Neural-network predictions:

Q: What does ML-r2SCAN+rVV10 with HSE06 band edges give for 1L-ZrSe$_2$ on a TiC(100) electrode (remark: this method failed a lab check)?
A: The barrier height Φ$_{Bn}$ is 0.25 eV.